Tellurium vacancy (V(Te)) diffusion in CdTe (cadmium telluride) in F-43m, #216 (ion charge: -2, path: the easiest) was studied in ML-r2SCAN on a learned potential's paths, where its Em equals 1.29 eV.
Zn2AlSbSe2 in P2/c was studied in ML-r²SCAN, where its εs equals 10.8.